Predictions of a model fitted to DFT for known or invented materials

ML-DFT-HSE06 predicts that monoclinic Ac<sub>2</sub>GeMgO<sub>6</sub> (P2<sub>1</sub>/c) has a heat of formation of -2.9 eV/atom.
ML-DFT-r2SCAN gives La3Al2Zn4Cu2Ni (R3m) a heat of formation of -0.4 eV/atom.
ML-DFT-r2SCAN predicts that cubic BPt<sub>2</sub>Rh (F-43m) has a heat of formation of -0.2 eV/atom.
ML-DFT (LDA) predicts that orthorhombic Ni<sub>23</sub>Zr<sub>6</sub> (Cmcm) has a heat of formation of -0.4 eV/atom.
ML-r2SCANh predicts that In9Ga4BiP12 (P-1) has a heat of formation of -0.4 eV/atom.
ML-r2SCAN+rVV10 gives La6GeAs5 (C2/m) a heat of formation of -1.6 eV/atom.
ML-r2SCANh gives tetragonal AgGaMg<sub>2</sub>Te<sub>4</sub> (I-42m) a heat of formation of -0.7 eV/atom.
ML-DFT-r2SCAN gives La2Y9Co9Si24Ge (P-6m2) a heat of formation of -0.7 eV/atom.
ML-r2SCAN+U gives Na3MnF7 (Cm) a heat of formation of -2.8 eV/atom.
ML-DFT-r2SCAN gives monoclinic C<sub>3</sub>Cr<sub>2</sub>P<sub>3</sub>Ti<sub>4</sub> (C2/c) a heat of formation of -0.9 eV/atom.
ML-DFT-r2SCAN predicts that cubic Ca<sub>3</sub>CrCs<sub>3</sub>GaH<sub>13</sub> (F-43m) has a heat of formation of -0.3 eV/atom.
ML-DFT-r2SCAN predicts that monoclinic C<sub>9</sub>CsGaTe<sub>2</sub> (P2/m) has a heat of formation of -0.2 eV/atom.
ML-r2SCAN+U+rVV10 predicts that triclinic BaCa<sub>2</sub>O<sub>48</sub>V<sub>18</sub> (P-1) has a heat of formation of -2.4 eV/atom.
ML-DFT-r2SCAN gives tetragonal Ni<sub>7</sub>Rh<sub>10</sub>Zn (I4/mmm) a heat of formation of 0.0 eV/atom.
ML-r2SCAN+rVV10 predicts that monoclinic AlSe<sub>2</sub>Si<sub>2</sub>Y (Pm) has a heat of formation of -0.9 eV/atom.
ML-DFT (LDA) predicts that Sr3RuO5 (Pcca) has a heat of formation of -2.5 eV/atom.
ML-DFT-r2SCAN gives tetragonal Ba<sub>2</sub>LaRh<sub>9</sub> (P4nc) a heat of formation of -0.2 eV/atom.
ML-DFT-r2SCAN gives monoclinic Cu<sub>5</sub>Ni<sub>5</sub>S<sub>9</sub>Sn<sub>5</sub>Te<sub>6</sub> (Pm) a heat of formation of -0.3 eV/atom.
ML-DFT-HSE06 gives Cu4GeAsS6 (Pc) a heat of formation of -0.3 eV/atom.
ML-r2SCAN+rVV10 gives tetragonal Ag<sub>2</sub>Be<sub>9</sub>S<sub>10</sub> (P-4m2) a heat of formation of -1.0 eV/atom.
ML-r2SCAN+rVV10 predicts that Mg3TiSe5 (P21/m) has a heat of formation of -1.4 eV/atom.
ML-DFT-r2SCAN gives monoclinic TiVZn (P2<sub>1</sub>/m) a heat of formation of -0.1 eV/atom.
ML-DFT-r2SCAN predicts that trigonal As<sub>3</sub>Lu<sub>2</sub>Pr (P-3m1) has a heat of formation of -1.7 eV/atom.
ML-r2SCAN+U+rVV10 predicts that tetragonal Cl<sub>7</sub>Cs<sub>3</sub>U (P4<sub>2</sub>nm) has a heat of formation of -2.3 eV/atom.
ML-r2SCAN+U gives orthorhombic Gd<sub>6</sub>Hf<sub>2</sub>O<sub>15</sub>Zr (Cmcm) a heat of formation of -3.8 eV/atom.
ML-DFT-r2SCAN predicts that rhombohedral Ag<sub>3</sub>Ga<sub>3</sub>VZn (R-3m) has a heat of formation of 0.0 eV/atom.
ML-DFT-r2SCAN gives monoclinic Ni<sub>5</sub>Si (C2/m) a heat of formation of -0.2 eV/atom.
ML-DFT-r2SCAN predicts that orthorhombic AlPt<sub>2</sub>Zr (Pnma) has a heat of formation of -1.2 eV/atom.
ML-DFT-r2SCAN predicts that rhombohedral AuBaGaO<sub>4</sub> (R3m) has a heat of formation of -1.6 eV/atom.
ML-DFT-HSE06 gives Lu(SeO3)Cl (Pnma) a heat of formation of -2.1 eV/atom.
ML-DFT-r2SCAN predicts that Be3CS4 (R-3m) has a heat of formation of -0.6 eV/atom.
ML-DFT-r2SCAN gives monoclinic Al<sub>10</sub>Hf<sub>6</sub>RbTe<sub>2</sub> (Pm) a heat of formation of -0.5 eV/atom.